compound, space group, case, method, formation energy [eV]
Sr2FeCrAsO3, P4/nmm, "neutral oxygen vacancy defect (VO), μ_O at the O-rich limit", ML-DFT-HSE06, 5.1
Pd8PtAs2, C2/m, "neutral palladium vacancy defect (VPd), μ_Pd at the Pd-rich limit", ML-DFT-r2SCAN, 0.6
GaAl3N4, Pmn21, "neutral gallium vacancy defect (VGa), μ_Ga at the Ga-rich limit", ML-DFT-r2SCAN, 7.7
Ra2NiN2, I4/mmm, "neutral nitrogen vacancy defect (VN), μ_N at the N-rich limit", ML-DFT-r2SCAN, 1.5
NaCuIn2, P21/c, "neutral copper vacancy defect (VCu), μ_Cu at the Cu-rich limit", ML-r2SCAN+rVV10, 0.3
BaTa2O6, P21/c, "neutral barium vacancy defect (VBa), μ_Ba at the Ba-rich limit", ML-DFT-r2SCAN, 10.8
FeNb3S6, P6322, "neutral sulfur vacancy defect (VS), μ_S at the S-rich limit", ML-DFT-r2SCAN, 3.5
Tb5O4(SeO3)2Cl3, C2/m, "neutral oxygen vacancy defect (VO), μ_O at the O-rich limit", ML-DFT-r2SCAN, 3.2
Zn8InP7O27, P-1, "neutral phosphorus vacancy defect (VP), μ_P at the P-rich limit", ML-DFT-r2SCAN, 12.4
K3Na3MoWN6, Pca21, "neutral nitrogen vacancy defect (VN), μ_N at the N-rich limit", ML-DFT-r2SCAN, 3.0
Ba2MgFeO6, Fm-3m, "neutral O vacancy, O-rich", ML-DFT-r2SCAN, 0.0
Hf4TaC4N, C2/m, "neutral N vacancy, N-rich", ML-DFT-r2SCAN, 3.2